| formula | symmetry | system | method | remark | result |
|---|---|---|---|---|---|
| cubic Cs₂TlAlF₆ | Fm3̄m | - | ML-HSE | - | high-frequency dielectric constant ε∞ 2.42 |
| hexagonal ErMgGa | P6̄2m | (112̄1) slab | ML-r²SCAN | - | surface energy per unit area 1.27 J/m² |
| BaPt3 | Pm-3m | Pt and Ba on each other's sites, charge: 0 | ML-r²SCAN+rVV10 | - | formation energy of a close antisite pair 2.91 eV |
| triclinic YBiSc₂Te₆ | P1̄ | (011̄) slab | ML-r²SCAN | - | surface energy per unit area 0.29 J/m² |
| orthorhombic Ba₃O₂Te | Pca2₁ | - | ML-r²SCAN+rVV10 | - | mh* 1.13 m₀ |
| Mg2La on β-Ga2O3(001) | - | - | ML-r²SCAN | - | interfacial energy -5.18 J/m² |
| Si₀.₅₄La₀.₃₂Al₀.₁₄Ox glass | - | - | ML-HSE | a learned potential made the glass | estimated band gap (tail states included) 5.75 eV |
| In3Ga4Si2AgO12 | P-1 | - | ML-HSE | - | high-frequency dielectric constant ε∞ 4.02 |
| orthorhombic CeNiSi₂ | Cmcm | (110) slab | ML-r²SCAN | - | work function Φ 2.80 eV |
| Hf₀.₅Zr₀.₁₈Ta₀.₁₈Ti₀.₁₄Ox glass | - | - | ML-r²SCAN+rVV10 | a learned potential made the glass | Young's modulus E 133 GPa |
| orthorhombic CuAlTeS | Ccc2 | F atom occupying a S lattice site (F_S) | ML-HSE | further charges may be stable | transition level ε(+1/0) measured from the VBM 1.37 eV |
| Hf₀.₆Si₀.₃₅Al₀.₀₅Ox glass | - | - | ML-r²SCAN+rVV10 | a learned potential made the glass | E_form -3.40 eV atom⁻¹ |
| orthorhombic Ba₄Mn₃O₁₀ | Cmce | - | ML-r²SCAN+U | - | E_form -2.65 eV atom⁻¹ |
| orthorhombic Hf₂Co₃ | Immm | - | ML-r²SCAN | - | plasma frequency 3.06 eV |
| orthorhombic V₂O₅ | Cmcm | Mo atom occupying a vanadium lattice site (Mo_V) | ML-r²SCAN+rVV10 with HSE06 band edges | further charges may be stable | transition level ε(+1/0) measured from the VBM 2.84 eV |
| monoclinic RbTl₂ClF₂ | P2₁/m | vacancy-mediated F self-diffusion, ion charge: -1, path: the easiest | ML-HSE06 on a learned potential's paths | - | diffusion energy barrier 0.25 eV |